Rough figures, taken from calculations and perturbed at random.

The table lists the approximate HSE06 energy relative to the main interface site (in place of N, in the second atomic layer of GaN) for substitutional Bi on the N site at the Al₀.₂₅Ga₀.₇₅N/GaN(0001) interface (2.85×10¹⁴/cm²) as about -0.01 eV.
Turning to a Σ5(310) grain boundary in molybdenum with sulfur segregated to interstitial site 1, the approximate LDA (Quantum ESPRESSO, on a learned potential's structure, mesh ang: 32) segregation energy per defect amounts to about -2.7 eV.
Turning to a (21-30) grain boundary in Ru with O in hole 1, the approximate LDA (VASP, on a learned potential's structure, mesh ang: 32) segregation energy per defect amounts to about -2.15 eV.
Approximate r2SCAN | the C_O-C_O associate in monoclinic HfO₂ (P2₁/c, #14) (remark: a level of C_O–C_O may be missing) | lowest energy found relative to the nearest pair (charge -4, 3.64 Å apart) | about -0.26 eV
Q: What is the approximate r²SCAN (VASP, relaxed, force limit: 0.01) segregation energy from the bulk for wide sample 6 of the As-doped a-Ti₀.₅₀(Si,Ge)0.50/Si₀.₅Ge₀.₅ contact stack (dopant on Ge site 24 of the film, coordination shell of 7 Ti)? A: -1.56 eV.
Property: conduction offset (film less substrate); system: orthorhombic AlGaN₂(100) [wurtzite (11-20)] grown on cubic ZnSe(110); approximate r²SCAN+rVV10 with HSE06 band edges value: about 1.33 eV.
Turning to the V_Si-S_O associate in low quartz (SiO₂) (remark: S_O–v_Si(-4) may not be converged), the approximate PBE0 transition level above valence band (-2/-4) amounts to about 7.91 eV.
The table lists the approximate r2SCAN migration barrier (within the (0 0 1) plane) for Pt migration by the interstitial mechanism in YOF (R-3m, rhombohedral, charge +2) (remark: In r2SCAN the search met a form with two or more host atoms on other elements' sites, 2.5 eV under the path's top; The r2SCAN search in 96 sites also met a path whose top is at only about 2.0 eV) as about 2.52 eV.
Note that the approximate PBE0 transition level above valence band (+2/+1) for Al on Zr's site next to Ge on Zr's site in monoclinic ZrO2 (P21/c) (remark: the host may rearrange around Al_Zr–Ge_Zr(+1); the host may rearrange around Al_Zr–Ge_Zr(+2)) is 0.64 eV.
We consider the interface between Ge and the Si(001) substrate, for which the approximate r2SCAN conduction band offset (Ge less Si) is 0.33 eV.
The approximate PBE0 prediction for the transition level above valence band (-3/-4) of W_Hf in ferroelectric orthorhombic HfO₂ (remark: some electrons of W_Hf(-4) may be the host's own) is about 5.93 eV.
What does approximate HSE06+SOC give for the electron barrier from the first layer into the second of the interface of CdTe₀.₈₁₂₅Se₀.₁₈₇₅ with MgTe₀.₉₃₇₅S₀.₀₆₂₅, pseudomorphic on MgS₀.₀₆₂₅Te₀.₉₃₇₅(110)? 1.24 eV.
The migration barrier (in all three dimensions) for Cu migration by the interstitial mechanism in InP (F-43m, zinc-blende, charge +1), according to approximate HSE06, is about 1.1 eV.
Evaluating the binding energy (positive if they attract) (Ca_Al(-1) + Zr_Al(+1) → Ca_Al–Zr_Al(0)) for the Zr_Al-Ca_Al associate in alpha-Al₂O₃ (R3̄c, #167) with approximate PBE0 gives 1.0 eV.
